Q: What does ML-DFT (r2SCAN) give for the (401) surface of Ba2Ni (C2/m)?
A: The work function is 2.3 eV.

Q: What does ML-DFT (r2SCAN) give for crystalline Pb3HfC4 on amorphous HfO2 with 7 O/nm² between them (remark: a learned potential made the glass; this method failed a lab check)?
A: The effective work function (EWF) is 4.3 eV.

Q: What does ML-hybrid DFT (HSE06) give for the (1110) surface plane of Hg$_2$Cd$_2$BeSe$_5$ (I$\bar{4}$m2) (from the bulk band edges)?
A: The ionisation energy is 5.9 eV.

Task: estimate the ML-r2SCAN+rVV10 result for the (01$\bar{1}$5) surface plane of Y$_{14}$Mg$_{11}$Ta$_3$Co$_4$ (R3).
Answer: γ$_{surf}$ 1.2 J/m²

Task: estimate the ML model of the study of adsorption in HSE06+D4 (starting from r2SCAN's structures) result for the (130) surface plane of SrHf$_5$C$_7$ (Cmcm).
Answer: CO adsorption energy (HSE06+D4) -2.4 eV

Q: What does ML-r2SCAN+rVV10 give for Ru(0001) on TiO2(110) (rutile structure) (remark: this method failed a lab check)?
A: The interfacial work of separation is 1.5 J/m².

Q: What does ML-r2SCAN+rVV10 give for Ir(111) on TiSi-ended Ti5Si3(10−11) (Mn5Si3 structure) (remark: this method failed a lab check)?
A: The interfacial work of separation is 5.0 J/m².

Task: estimate the ML-r2SCAN+rVV10 result for Sr$_2$GaSbAs (P2$_1$/m).
Answer: ħω_p 2.4 eV

Task: estimate the ML-r2SCAN+U+rVV10 result for InCrF$_4$ (C2/m) (calculated at 300 K).
Answer: lattice thermal conductivity κ$_l$ in the absence of isotopic disorder 2.1 W/mK

Task: estimate the ML-r2SCAN and HSE06 result for Mg$_3$Cu$_6$TeO$_{12}$ (C2/m).
Answer: electronic dielectric constant 4.2

Q: What does ML-DFT (r2SCAN) give for the crystalline W$_3$HfN$_4$/a-Al$_2$O$_3$ interface (remark: a learned potential made the glass; this method failed a lab check)?
A: The effective work function (EWF) is 4.7 eV.

Task: estimate the ML-r2SCAN+rVV10 with HSE06 band edges result for the orthorhombic SrZrO$_3$(010)/Ag$_2$TeO$_4$(001) [Fddd] heterointerface.
Answer: hole barrier from SrZrO$_3$ into Ag$_2$TeO$_4$ -0.5 eV

Q: What does ML-HSE06 + SOC give for GaAs/Hg0.3125Zn0.6875S0.875Se0.125 on In0.82Al0.18As(001) (remark: this method failed a lab check)?
A: The hole barrier from GaAs into Hg$_{0.3125}$Zn$_{0.6875}$S$_{0.875}$Se$_{0.125}$ is 0.9 eV.

Q: What does ML-r2SCAN+rVV10 give for RuAl(100) deposited on InN(10$\bar{1}$0), fit 2 (remark: this method failed a lab check)?
A: The interfacial work of separation is 3.4 J/m².

Q: What does ML-r2SCAN+rVV10 with HSE06 band edges give for Cu(001) deposited on ZrO$_2$(210) (polar orthorhombic hafnia type)?
A: The n-type Schottky barrier height is 2.0 eV.

Task: estimate the ML-r2SCAN+rVV10 result for melt-quenched amorphous La$_{0.6}$Si$_{0.21}$Ti$_{0.19}$O$_{1.7}$ (remark: a learned potential made the glass).
Answer: formation energy relative to the pure elements -3.6 eV atom⁻¹